Estimated by a model fitted to DFT

P4/mmm FePt(101) grown on Fm-3m LaMg3(100) was studied in ML-estimated r²SCAN+rVV10, where its W_sep equals 3 J m⁻².

F-43m Li2AgSb(100) on P4mm BaTiO3(100) was studied in ML-estimated r²SCAN+rVV10, where its W_sep equals 1.4 J m⁻².

I41md NbP(001) grown on Pbam Pb3O4(100) was studied in ML-estimated r²SCAN+rVV10 (remark: this method failed a lab check: work of separation), where its W_sep equals 3.4 J m⁻².

P4/nmm TaMoN(001) on R-3m RbLaSe2(10-14) was studied in ML-estimated r²SCAN+rVV10 (remark: this method failed a lab check: work of separation), where its W_sep equals 0.9 J m⁻².

P6/mmm LaGa2(0001) grown on P6/mmm YGa2(10-11) was studied in ML-estimated r²SCAN+rVV10, where its W_sep equals 2.2 J m⁻².

P42/mnm TiO2(100) grown on R-3m RbNdSe2(10-14) was studied in ML-estimated r²SCAN+rVV10, where its W_sep equals 0.7 J m⁻².

Within ML-estimated r²SCAN+rVV10, Cmcm NbB(111) grown on R-3 ZnPtF6(01-12) (remark: this method failed a lab check: work of separation) is found to have a W_sep of 2.5 J m⁻².

Pnma PdGe(101) on P4/mmm NbRu(110) was studied in ML-estimated r²SCAN+rVV10, where its W_sep equals 3.8 J m⁻².

I4/mmm OsAl2(001) grown on F-43m YNiBi(100) was studied in ML-estimated r²SCAN+rVV10, where its W_sep equals 2.3 J m⁻².

Within ML-estimated r²SCAN+rVV10, Fd-3m MgCu2(110) on P-4m2 AlInAs2(112) [zincblende (110)] (remark: this method failed a lab check: work of separation) is found to have a W_sep of 1.8 J m⁻².

Fm-3m ZrN(100) on P42/nmc Nb4O5(101) was studied in ML-estimated r²SCAN+rVV10, where its W_sep equals 2.1 J m⁻².

Cu3Au(111)/ZrO2(110) (polar orthorhombic hafnia structure) was studied in ML-estimated r²SCAN+rVV10 (remark: this method failed a lab check: a work of adhesion's change between two substrates), where its W_sep equals 1.2 J m⁻².

P63/mcm Zr5Al3C(10-10) grown on I4/mcm BaTe2(112) was studied in ML-estimated r²SCAN+rVV10 (remark: this method failed a lab check: work of separation), where its W_sep equals 1.8 J m⁻².

Fm-3m PtIn2(111) grown on P4/mmm TaRu(111) was studied in ML-estimated r²SCAN+rVV10, where its W_sep equals 3.8 J m⁻².

Within ML-estimated r²SCAN+rVV10, Im-3m W(100) grown on Pm-3m NbIr3(100) is found to have a W_sep of 6.2 J m⁻².

Within ML-estimated r²SCAN+rVV10, Immm Na2PtO2(001) grown on R3m MoS2(0001) is found to have a W_sep of 0.5 J m⁻².